- LiHf4TiCo5Bi4S2 (space group P3m1): ML-HSE06 estimated bandgap 0.28 eV
- LuAl3O6 (space group P212121): ML-HSE06 estimated bandgap 6.94 eV